Surrogate-model predictions

| Compound | Theory | Remark | Work of separation [J/m²] |
|---|---|---|---|
| Pm-3n Mo3Ge(100) on Pm-3m HoTl(110) | ML-predicted r²SCAN+rVV10 | - | 3 |
| Sc$_{3}$InN(100)/CaBr$_{2}$(010) junction | ML-predicted r²SCAN+rVV10 | this method failed a lab check: work of separation | 0.63 |